Estimates for ideal, clean interfaces

We ran surrogate r²SCAN+rVV10 on yttrium niobate (010) (C2/c) with a silver(111) (Fm-3m) overlayer (remark: this method failed a lab check: work of separation) and found that its W_sep is 0.51 J m⁻². We ran surrogate r²SCAN+rVV10 on Ta3AlC2(0001) (P6_3/mmc) with a Ti6O(10-10) (P-31c) overlayer and found that its W_sep is 4.41 J m⁻². We ran surrogate r²SCAN+rVV10 on platinum diarsenide (100) (Pa-3) with a niobium iron antimonide (100) (F-43m) overlayer and found that its W_sep is 2.76 J m⁻². We ran surrogate r²SCAN+rVV10 on Ba2ZnN2(110) (I4/mmm) with a zinc tungstate (110) (P2/c) overlayer and found that its W_sep is 1.71 J m⁻². When Ni3Sn4(001) (C2/m) with a platinum digermanide (110) (Pnnm) overlayer is calculated with surrogate r²SCAN+rVV10, the W_sep is 1.67 J m⁻². When lanthanum scandate (001) (Pnma) with a sodium iodide (110) (Fm-3m) overlayer is calculated with surrogate r²SCAN+rVV10, the W_sep is 0.5 J m⁻². We ran surrogate r²SCAN+rVV10 on I4/mcm Cr5B3(101) on F-43m ZnS(100) (remark: this method failed a lab check: work of separation) and found that its W_sep is 2.7 J m⁻². When lead selenide (110) (Fm-3m) with a molybdenum ditelluride (0001) (P6_3/mmc) overlayer is calculated with surrogate r²SCAN+rVV10, the W_sep is 0.39 J m⁻².